Crystal; Space group; System; Theory; Remark; Result
MgCa2Sr6; P42/mnm, No. 136; -; ML-r²SCAN; -; predicted band gap Eg 0.00 eV
monolayer WSSe (Se side down) on TaN(100); -; -; ML-r2SCAN+rVV10 with HSE06 band edges; this method failed a lab check; ΦBn 0.43 eV
BeSiN2; Pmma; -; ML-r²SCAN; -; predicted band gap Eg 3.98 eV
SrCdS2; I-42d; -; ML-r²SCAN; without LO-TO splitting; highest Γ-point phonon frequency 298 cm-1
CdS(111)A (F-43m)/Ba3V2O8(0001) (R-3m) interface; -; -; ML-r2SCAN+rVV10 with HSE06 band edges; -; valence band step from Ba3V2O8 to CdS 1.80 eV
W2Re2V2K10Se10S7; P63, No. 173; vanadium antisite on the Re site; ML-HSE; further charges may be stable; ε(1+/0) − Ev 0.21 eV
InSn2; Cmcm, No. 63; -; ML-r²SCAN; -; bulk resistivity at room temperature 16.2 μΩ-cm
KNbO3/Ba0.5Sr0.5Hf0.25Ti0.75O3 heterostructure, coherently strained to (001)-oriented LaGa0.25Sc0.75O3; -; -; an ML model of a dielectric-dependent hybrid + spin-orbit coupling; this method failed a lab check; valence band step from Ba0.5Sr0.5Hf0.25Ti0.75O3 to KNbO3 0.04 eV
GeS2(001) (P21/c)/Cu2CdSnTe4(001) (I-42m); -; -; ML-r2SCAN+rVV10; this method failed a lab check; interface separation energy 0.20 J/m²
Dy4Sc2Cu2Te8Se3; P212121; -; ML-r2SCAN+rVV10; -; lattice contribution to the thermal conductivity at room temperature (directional average, single isotope per element, r2SCAN + BTE) 0.80 W/m·K
Ti3CAs; P4/nmm, No. 129; -; ML-r²SCAN; -; ωp 3.00 eV
sulfur in titanium at 550 K; -; -; ML-r²SCAN; -; ΔG_seg (bulk → GB) -0.50 eV